Estimates from a network trained on simulations for materials that may not exist (not first-principles results).

compound  symmetry  system  theory  result
AlLa3Se7Te  P6_3, no. 173  at 300 kelvin  ML-r²SCAN+rVV10  lattice thermal conductivity without isotope scattering 0.88 W/m·K
K4ZrSe4  P21/m  at 300 K  ML-r²SCAN+rVV10  lattice thermal conductivity without isotope scattering 0.48 W/m·K
O8RbSbTa2  P2/c, no. 13  -  ML-r²SCAN  isotropic average of the lattice thermal conductivity tensor at 300 K without isotopic disorder (phonon Boltzmann equation, r2SCAN meta-GGA) 2.87 W/m·K
Cs3KAu2H6  P-3m1  temperature: 300  ML-r²SCAN+rVV10  isotropic average of the lattice thermal conductivity tensor at 300 K without isotopic disorder (phonon Boltzmann equation, r2SCAN meta-GGA) 0.80 W/m·K